Calculated results with some random noise added

approximate hybrid DFT (HSE06) predicts that a Sr atom occupying a Hf lattice site paired with interstitial H in polar orthorhombic HfO2 (Pca21, no. 29) has a transition level above valence band (-1/-3) of 4.01 eV.